formula; symmetry; theory; result
MgRuZr; P4/nmm; ML-r2SCAN; plasma frequency 3.04 eV
LaMo2O8Tl; I-4; ML-r2SCANh; high-frequency dielectric constant 4.18